Estimated by a model fitted to DFT

Br substituting O and migrating via a O vacancy in charge state +1 in polar orthorhombic HfO2 was studied in estimated HSE06, where its hopping barrier for long-range diffusion equals 3.32 eV.